BiSb3Fe4O12 (P21)
functional: ML-HSE06 hybrid DFT
electronic dielectric constant: 5.17

Ga5InN6 (#156)
functional: ML-r2SCAN meta-GGA
high-frequency dielectric constant ε_∞ (r2SCAN): 5.83

Zn4RaS5 (#82)
functional: ML-r2SCAN meta-GGA
high-frequency dielectric constant ε_∞ (r2SCAN): 5.40

BaMgAs2O7 (P-1)
functional: ML-r2SCAN meta-GGA
electronic dielectric constant: 3.00

Ba2Mg3Zn4O9 (Cmcm)
functional: ML-r2SCAN meta-GGA
high-frequency dielectric constant ε_∞ (r2SCAN): 3.76

SrZnC2N4 (#142)
functional: ML-r2SCAN meta-GGA
high-frequency dielectric constant ε_∞ (r2SCAN): 3.44

Bi3Cu6GaIn2Te12 (#2)
functional: ML-r2SCAN meta-GGA
high-frequency dielectric constant ε_∞ (r2SCAN): 16.4

ZnCu2SiO3S (#8)
functional: ML-r2SCAN meta-GGA
high-frequency dielectric constant ε_∞ (r2SCAN): 4.93

NaVF4·2H2O (#15)
functional: ML-r2SCAN+U and HSE06
electronic dielectric constant: 2.09

BHTe2O6 (#9)
functional: ML-HSE06 hybrid DFT
electronic dielectric constant: 3.63

Ba2OTe (#129)
functional: ML-HSE06 hybrid DFT
electronic dielectric constant: 4.72

ordered InSe0.75Te0.25 (#186)
functional: ML-r2SCAN and r2SCAN+rVV10
electronic dielectric constant: 7.56

Sr2Zn2O2SeS (P3m1)
functional: ML-r2SCAN meta-GGA
electronic dielectric constant: 4.57

MgSiSbP (I212121)
functional: ML-r2SCAN meta-GGA
high-frequency dielectric constant ε_∞ (r2SCAN): 9.5

barium orthosilicate (Ba2SiO4) (#11)
functional: ML-r2SCAN meta-GGA
high-frequency dielectric constant ε_∞ (r2SCAN): 3.09

Pd2KSe3 (#164)
functional: ML-r2SCAN meta-GGA
high-frequency dielectric constant ε_∞ (r2SCAN): 11.5